# A fitted model's guesses for real and hypothetical materials (not simulated directly)

| compound | theory | remark | result |
|---|---|---|---|
| β-Al₀.₂₅In₀.₂₅Ga₁.₅O₃–β-Al₁.₂₅In₀.₅Ga₀.₂₅O₃ heterointerface, coherently strained to (001)-oriented β-Al₀.₅In₀.₅GaO₃ | an ML model of a dielectric-dependent hybrid + SOC | this method failed a lab check | VBO (β-Al₀.₂₅In₀.₂₅Ga₁.₅O₃ − β-Al₁.₂₅In₀.₅Ga₀.₂₅O₃) 0.2 eV |
| β-In0.5Ga1.5O3/β-In0.25Ga1.75O3 on β-Al0.5Ga1.5O3(010) | an ML model of a dielectric-dependent hybrid + SOC | this method failed a lab check | VBO (β-In₀.₅Ga₁.₅O₃ − β-In₀.₂₅Ga₁.₇₅O₃) 0.1 eV |
| KNbO₃–PbTiO₃ heterointerface, coherently strained to (001)-oriented KTaO₃ | an ML model of a dielectric-dependent hybrid + SOC | this method failed a lab check | VBO (KNbO₃ − PbTiO₃) -1.0 eV |
| β-Al0.5Ga1.5O3/β-Al0.75In0.5Ga0.75O3 on β-Al0.5Ga1.5O3(−201) | an ML model of a dielectric-dependent hybrid + SOC | this method failed a lab check | VBO (β-Al₀.₅Ga₁.₅O₃ − β-Al₀.₇₅In₀.₅Ga₀.₇₅O₃) -0.4 eV |